# Surrogate-model predictions for possibly hypothetical materials

With ML-r²SCAN, we obtain for the (100) surface of Zn2Ge5N8 (Cmc21) (from the bulk band edges) an ionization potential of 6.35 eV.
With ML-HSE06, we obtain for a (0001)-oriented Ce2N2Te surface (#164) (from the bulk band edges) an ionization potential of 6.07 eV.
With ML-r²SCAN, we obtain for the (0001) surface of BaNi(PO4)2 (P-3) (from the bulk band edges) an ionization potential of 6.19 eV.
Calculations on the (100) facet of K2CaMgBi2 intermetallic (#115) (from the bulk band edges) with ML-HSE06 yield an ionization potential of 3.52 eV.
With ML-HSE06, we obtain for the (11-20) facet of lanthanum indium oxide (LaInO3) (#185) (from the bulk band edges) an ionization potential of 6.45 eV.
With ML-HSE06, we obtain for the (001) surface of BeSiSb2 (I-42d) (from the bulk band edges) an ionization potential of 4.93 eV.
Calculations on a (100)-oriented Cu2GeO3 surface (#36) (from the bulk band edges) with ML-HSE06 yield an ionization potential of 5.74 eV.
Calculations on a (201)-oriented CaAgTeCl surface (#129) (from the bulk band edges) with ML-r²SCAN yield an ionization potential of 4.79 eV.
With ML-r²SCAN, we obtain for a (102)-oriented LaMnAsO surface (#129) (from the bulk band edges) an ionization potential of 3.76 eV.
With ML-r²SCAN, we obtain for the (20-3) facet of strontium selenide (SrSe3) (#12) (from the bulk band edges) an ionization potential of 5.01 eV.
With ML-HSE06, we obtain for the (10-1) surface of C12H24N2O2 (P21/c) (from the bulk band edges) an ionization potential of 6.04 eV.
Calculations on the (100) facet of lanthanum molybdenum oxide (La2MoO6) (#15) (from the bulk band edges) with ML-HSE06 yield an ionization potential of 6.34 eV.
Calculations on the (011) surface of Ba(N3)2 (P21/m) (from the bulk band edges) with ML-r²SCAN yield an ionization potential of 6.37 eV.
With ML-HSE06, we obtain for the (100) facet of barium telluride (BaTe) (#216) (from the bulk band edges) an ionization potential of 5.34 eV.
With ML-HSE06, we obtain for the (1-10) surface of C15H9BrN2O3S (P-1) (from the bulk band edges) an ionization potential of 6.09 eV.
With ML-r²SCAN+U, we obtain for the (210) facet of manganese lead molybdenum oxide (MnPbMoO6) (#102) (from the bulk band edges) an ionization potential of 6.27 eV.
Calculations on the (01-1) facet of holmium scandium indium sulfide (Ho3Sc3In2S10) (#2) (from the bulk band edges) with ML-HSE06 (remark: 4f levels left out) yield an ionization potential of 5.26 eV.
With ML-r²SCAN, we obtain for the (10-2) facet of cobalt indium hafnium sulfide (CoInHfS3) (#11) (from the bulk band edges) an ionization potential of 4.77 eV.
Calculations on a (011)-oriented Mg2OS surface (#59) (from the bulk band edges) with ML-HSE06 yield an ionization potential of 6.35 eV.
Calculations on a (001)-oriented KCaFe(CN)6 surface (#2) (from the bulk band edges) with ML-HSE06 yield an ionization potential of 7.61 eV.
Calculations on the (1-20) facet of neodymium zirconium oxide (Nd4Zr3O12) (#2) (from the bulk band edges) with ML-HSE06 (remark: 4f levels left out) yield an ionization potential of 6.90 eV.
With ML-r²SCAN, we obtain for a (012)-oriented ordered Zr0.875Ti0.125O2 surface (#2) (from the bulk band edges) an ionization potential of 6.80 eV.
With ML-r²SCAN+rVV10, we obtain for a (001)-oriented Sr2SnTe2Se2 surface (#11) (from the bulk band edges) an ionization potential of 3.80 eV.
Calculations on the (001) facet of ruthenium phosphide (RuP4) (#14) (from the bulk band edges) with ML-r²SCAN yield an ionization potential of 5.38 eV.
Calculations on a (100)-oriented ordered Ga0.75Al0.25Sb surface (#215) (from the bulk band edges) with ML-r²SCAN+rVV10 yield an ionization potential of 4.58 eV.
With ML-HSE06, we obtain for the (021) surface of GeO2 (Pbcn) (from the bulk band edges) an ionization potential of 9.61 eV.
With ML-r²SCAN, we obtain for the (100) surface of C7H5CuN5O3 (P-1) (from the bulk band edges) an ionization potential of 6.28 eV.
Calculations on a (210)-oriented antifluorite K2S surface (from the bulk band edges) with ML-HSE06 yield an ionization potential of 4.13 eV.
Calculations on the (112) facet of thallium osmium sulfide (Tl6OsS10) (#2) (from the bulk band edges) with ML-HSE06 yield an ionization potential of 5.08 eV.
With ML-r²SCAN, we obtain for a (11-23)-oriented SrSiO3 surface (#148) (from the bulk band edges) an ionization potential of 5.44 eV.
With ML-r²SCAN+rVV10, we obtain for a (450)-oriented Ba2SiS4 surface (#62) (from the bulk band edges) an ionization potential of 5.27 eV.
With ML-r²SCAN+rVV10, we obtain for a (01-13)-oriented HoAuSeS surface (#156) (from the bulk band edges) (remark: 4f levels left out) an ionization potential of 5.57 eV.